MgSc4Al6O16 (space group C2/m), neutral O vacancy, O-rich / ML-r²SCAN / defect formation energy 6.72 eV
Ho$_2$Ti$_9$Ru$_2$O$_{22}$ (space group Fd$\bar{3}$m), point defect V$_{Ho}^{0}$, Ho-rich / ML-r²SCAN / defect formation energy 6.18 eV
ZnIn$_9$Bi$_2$ (space group P4/mmm), point defect V$_{Bi}^{0}$, Bi-rich / ML-r²SCAN / defect formation energy 0.35 eV
W$_2$C (space group P$\bar{3}$m1), point defect V$_{W}^{0}$, W-rich / ML-r²SCAN / defect formation energy 1.28 eV